Predictions of a model fitted to DFT for known or invented materials:

formula; symmetry; theory; ε_2^inter(1.5 eV)
SrCuAs2; P31m; ML-r2SCAN; 6.9
LaRh2Cu; R-3m; ML-r2SCAN; 35.9
W4PtSi; P4/mcc; ML-r2SCAN; 31.1
Mg6Ga5; Immm; ML-r2SCAN; 29.4
Hf2Nb6Mo; P-1; ML-r2SCAN; 22.9
La6NiRhIn2; R-3; ML-r2SCAN; 23.3
YCr2B2; I4/mmm; ML-r2SCAN; 23.6
ordered CaHf0.5Zr0.5MgCo; P4mm; ML-r2SCAN; 21.5
CrBe31C16; I-43m; ML-r2SCAN; 2.41
ordered TaW0.8Mo0.2; P4/mmm; ML-r2SCAN; 17.3
Fe2Co3Sn; C2/m; ML-r2SCAN; 21.6
SbLaAu2; P4/mmm; ML-r2SCAN; 21.1
Ca2AuSi; P4/mmm; ML-r2SCAN; 17.9
Cs35Au36; Pmm2; ML-r2SCAN; 3.20
Sc2In4Ga2Cu; P4/mmm; ML-r2SCAN; 37.3
YIrRh; Pnma; ML-r2SCAN; 38.6
YScOIn; F-43m; ML-r2SCAN; 18.8
Y12SbAsSe10; C2/m; ML-r2SCAN; 2.39
Sr4La7Bi5O14; Cmmm; ML-r2SCAN+rVV10; 0.92
Bi3Se4; C2/m; ML-r2SCAN+rVV10; 7.1
CrRu3; Pmm2; ML-r2SCAN; 52.6
GeIr4CuGa2; P4/mmm; ML-r2SCAN; 19.3
Ba8Sc3AgGeP6; P4mm; ML-r2SCAN+rVV10; 5.74
ScAgIn5; P4/mmm; ML-r2SCAN; 34.5